# Surrogate-model predictions for possibly hypothetical materials (not simulated directly)

[an ML model of a learned potential] amorphous SiO₂-Al₂O₃-TiO₂ (molar ratio 76.2:10.5:13.3): density = 2.33 g/cm³
[an ML model of a learned potential] amorphous Si0.4Y0.36Al0.24O1.7: density = 3.55 g/cm³
[an ML model of a learned potential] amorphous Si82Sr15Ti3 oxynitride with 27% N: density = 2.86 g/cm³
[an ML model of a learned potential] amorphous Mg0.69Si0.31O1.31: density = 2.81 g/cm³
[an ML model of a learned potential] amorphous Si67La33 oxynitride with 6% N: density = 3.78 g/cm³
[an ML model of a learned potential] amorphous Se0.65Ga0.16S0.12As0.07: density = 4.11 g/cm³
[an ML model of a learned potential] amorphous Ge32Sb28S19Se21: density = 4.72 g/cm³
[an ML model of a learned potential] amorphous Al78Y22 oxynitride with 20% N: density = 3.57 g/cm³
[an ML model of a learned potential] amorphous As62Ta32O6 oxynitride with 7% N: density = 4.87 g/cm³
[an ML model of a learned potential] amorphous silicon titanium strontium oxynitride (Ti/(Si+Ti+Sr) = 0.23, Sr/(Si+Ti+Sr) = 0.17, N/(N+O) = 0.24): density = 3.20 g/cm³
[an ML model of a learned potential] amorphous Si90F10 oxynitride with 13% N: density = 2.38 g/cm³
[an ML model of a learned potential] amorphous silicon aluminum titanium oxynitride (Al/(Si+Al+Ti) = 0.09, Ti/(Si+Al+Ti) = 0.06, N/(N+O) = 0.3): density = 2.59 g/cm³
[an ML model of a learned potential] amorphous yttrium silicon titanium oxynitride (Si/(Y+Si+Ti) = 0.42, Ti/(Y+Si+Ti) = 0.08, N/(N+O) = 0.14): density = 4.07 g/cm³
[an ML model of a learned potential] amorphous Ga10As11Se79: density = 4.27 g/cm³
[an ML model of a learned potential] amorphous Si0.63Y0.23Ta0.14O1.96: density = 3.65 g/cm³
[an ML model of a learned potential] amorphous As0.45Te0.29Si0.14Ga0.12: density = 4.69 g/cm³
[an ML model of a learned potential] amorphous silicon yttrium aluminum oxynitride (Y/(Si+Y+Al) = 0.28, Al/(Si+Y+Al) = 0.18, N/(N+O) = 0.15): density = 3.38 g/cm³
[an ML model of a learned potential] amorphous silicon scandium tantalum oxynitride (Sc/(Si+Sc+Ta) = 0.28, Ta/(Si+Sc+Ta) = 0.18, N/(N+O) = 0.09): density = 3.74 g/cm³
[an ML model of a learned potential] amorphous Te0.81Si0.19: density = 4.91 g/cm³
[an ML model of a learned potential] amorphous tantalum germanium oxynitride (Ge/(Ta+Ge) = 0.27, N/(N+O) = 0.35): density = 6.09 g/cm³
[an ML model of a learned potential] amorphous Mg0.4Ta0.38Si0.22O1.79: density = 5.07 g/cm³
[an ML model of a learned potential] amorphous Si0.72Sc0.23Ta0.05O1.91: density = 2.72 g/cm³
[an ML model of a learned potential] amorphous Si0.47Mg0.37Al0.16O1.55: density = 2.58 g/cm³
[an ML model of a learned potential] amorphous silicon yttrium magnesium oxynitride (Y/(Si+Y+Mg) = 0.46, Mg/(Si+Y+Mg) = 0.08, N/(N+O) = 0.14): density = 3.95 g/cm³
[an ML model of a learned potential] amorphous Te0.57Sb0.19Ge0.15S0.09: density = 5.44 g/cm³
[an ML model of a learned potential] amorphous Sr0.46Ga0.3Al0.24O1.27: density = 4.02 g/cm³
[an ML model of a learned potential] amorphous silicon strontium scandium yttrium oxynitride (Sr/(Si+Sr+Sc+Y) = 0.28, Sc/(Si+Sr+Sc+Y) = 0.22, Y/(Si+Sr+Sc+Y) = 0.05, N/(N+O) = 0.14): density = 3.55 g/cm³
[an ML model of a learned potential] amorphous S0.46As0.26Sb0.14Se0.14: density = 3.67 g/cm³
[an ML model of a learned potential] amorphous Te0.75Ge0.17Ga0.08: density = 5.36 g/cm³
[an ML model of a learned potential] amorphous silicon aluminum oxynitride (Al/(Si+Al) = 0.17, N/(N+O) = 0.4): density = 2.68 g/cm³
[an ML model of a learned potential] amorphous Ta₂O₅-SiO₂-MgO (molar ratio 31.6:63.2:5.3): density = 4.55 g/cm³
[an ML model of a learned potential] amorphous As37Mg36Sr20Ti7 oxide: density = 3.83 g/cm³